At the ML model of a learned potential level, amorphous Sb58Al42 oxynitride with 24% N shows a density of 4.52 g/cm³.

At the ML model of a learned potential level, Ge0.31Si0.32Sb0.1Te0.27 glass shows a density of 4.70 g/cm³.

According to an ML model of a learned potential, Sr0.43Ti0.33Si0.24O1.57 glass has a density of 3.93 g/cm³.

At the ML model of a learned potential level, amorphous Al57Si43 oxynitride with 40% N shows a density of 2.86 g/cm³.

At the ML model of a learned potential level, aluminum silicon oxynitride glass (Si/(Al+Si) = 0.44, N/(N+O) = 0.39) shows a density of 2.85 g/cm³.

According to an ML model of a learned potential, As0.26Sb0.03Se0.71 glass has a density of 4.30 g/cm³.

At the ML model of a learned potential level, Ge0.16Si0.07Te0.77 glass shows a density of 5.16 g/cm³.

At the ML model of a learned potential level, As0.36Sb0.18Te0.28S0.18 glass shows a density of 4.95 g/cm³.

According to an ML model of a learned potential, strontium silicon oxynitride glass (Si/(Sr+Si) = 0.49, N/(N+O) = 0.39) has a density of 3.78 g/cm³.

According to an ML model of a learned potential, Al0.48Ge0.38Ti0.14O1.76 glass has a density of 3.39 g/cm³.

At the ML model of a learned potential level, amorphous Si49La45Y6 oxynitride with 6% N shows a density of 4.59 g/cm³.

At the ML model of a learned potential level, Al0.5Ti0.32Si0.18O1.75 glass shows a density of 3.18 g/cm³.

According to an ML model of a learned potential, Sb0.29Te0.71 glass has a density of 6.09 g/cm³.

At the ML model of a learned potential level, amorphous Si63La25Al12 oxide shows a density of 3.38 g/cm³.

According to an ML model of a learned potential, Al0.53Mg0.24Si0.2Ti0.03O1.495 glass has a density of 2.75 g/cm³.

At the ML model of a learned potential level, silicon strontium magnesium oxynitride glass (Sr/(Si+Sr+Mg) = 0.08, Mg/(Si+Sr+Mg) = 0.05, N/(N+O) = 0.14) shows a density of 2.58 g/cm³.

At the ML model of a learned potential level, Si0.06As0.33Se0.53O0.08 glass shows a density of 3.95 g/cm³.

According to an ML model of a learned potential, Al0.44Y0.43Si0.13O1.565 glass has a density of 3.93 g/cm³.

At the ML model of a learned potential level, amorphous As25Se11Te64 shows a density of 5.42 g/cm³.

According to an ML model of a learned potential, Ga0.46Pt0.2Se0.1S0.24 glass has a density of 4.88 g/cm³.

According to an ML model of a learned potential, amorphous Al52Si40Ti8 oxide has a density of 2.58 g/cm³.

According to an ML model of a learned potential, Si0.22As0.16Te0.62 glass has a density of 4.65 g/cm³.

At the ML model of a learned potential level, amorphous As78Al22 oxide shows a density of 3.32 g/cm³.

According to an ML model of a learned potential, amorphous Ge14As5Te81 has a density of 5.46 g/cm³.

At the ML model of a learned potential level, Y0.11Ge0.26Te0.17Se0.46 glass shows a density of 4.68 g/cm³.

At the ML model of a learned potential level, amorphous Sb oxynitride with 27% N shows a density of 5.08 g/cm³.

According to an ML model of a learned potential, Si0.16Te0.2S0.64 glass has a density of 2.77 g/cm³.

At the ML model of a learned potential level, Si0.08As0.36Sb0.08Te0.4Se0.08 glass shows a density of 5.00 g/cm³.

At the ML model of a learned potential level, amorphous As29Ge19Te50S2 shows a density of 5.12 g/cm³.

At the ML model of a learned potential level, amorphous As30Si19S51 shows a density of 2.45 g/cm³.

According to an ML model of a learned potential, amorphous Y68Si32 oxide has a density of 4.42 g/cm³.

At the ML model of a learned potential level, scandium silicon aluminum oxynitride glass (Si/(Sc+Si+Al) = 0.29, Al/(Sc+Si+Al) = 0.11, N/(N+O) = 0.38) shows a density of 3.51 g/cm³.